Machine-learning estimates, not calculations

ML-estimated r2SCAN+rVV10 run on PdAs2(100) [Pa-3]/PbF2(110) [Fm-3m] stack (remark: this method failed a lab check: work of separation) finished: work of separation = 0.43 J/m²
ML-estimated r2SCAN+rVV10 run on Cmcm SrSn(001) on Cmcm ScSi(001) finished: work of separation = 1.02 J/m²
ML-estimated r2SCAN+rVV10 run on ZrMo2O8(001) [C2/c]/LaN(100) [Fm-3m] stack finished: work of separation = 1.07 J/m²
ML-estimated r2SCAN+rVV10 run on Pm-3m LiTl(110) on P63/mmc Tc(10-11) finished: work of separation = 2.62 J/m²
ML-estimated r2SCAN+rVV10 run on BiOF(001) [P4/nmm]/NdN(100) [Fm-3m] stack finished: work of separation = 1.3 J/m²
ML-estimated r2SCAN+rVV10 run on NiSi(001) [Pnma]/Ba2BiSbO6(11-20) [R-3] stack (remark: this method failed a lab check: work of separation) finished: work of separation = 2.25 J/m²
ML-estimated r2SCAN+rVV10 run on Ca(001) on C-ended WC(0001) (tungsten carbide structure) (remark: this method has passed no lab check, and failed one on pairs that react) finished: work of separation = 3.63 J/m²
ML-estimated r2SCAN+rVV10 run on BiVO4(010) [C2/c]/SiO2(110) [I-42d] stack finished: work of separation = 2.22 J/m²
ML-estimated r2SCAN+rVV10 run on rock salt-structured LiCl(001) covered by Pd(001) (remark: this method failed a lab check: a work of adhesion's change between two substrates) finished: work of separation = 0.61 J/m²
ML-estimated r2SCAN+rVV10 run on As2Te3(100) [C2/m]/MgS(100) [Fm-3m] stack finished: work of separation = 0.24 J/m²
ML-estimated r2SCAN+rVV10 run on BaTiO3(110) [P4mm]/GdScO3(100) [Pnma] stack finished: work of separation = 2.83 J/m²
ML-estimated r2SCAN+rVV10 run on RuO2(110) [P4_2/mnm]/MgPd(110) [Pm-3m] stack finished: work of separation = 2.48 J/m²
ML-estimated r2SCAN+rVV10 run on CoGe2(111) [Cmce]/MnSb(10-10) [P6_3/mmc] stack finished: work of separation = 1.71 J/m²
ML-estimated r2SCAN+rVV10 run on Cr3Si(100) [Pm-3n]/Sb2Te3(0001) [R-3m] stack (remark: this method failed a lab check: work of separation) finished: work of separation = 2.02 J/m²
ML-estimated r2SCAN+rVV10 run on RbLaSe2(0001) [R-3m]/Ba2Bi2O5(100) [P2_1/c] stack finished: work of separation = 0.36 J/m²
ML-estimated r2SCAN+rVV10 run on Pnma Cr3C2(001) on P4/nbm BaAl2Te4(100) (remark: this method failed a lab check: work of separation) finished: work of separation = 1.39 J/m²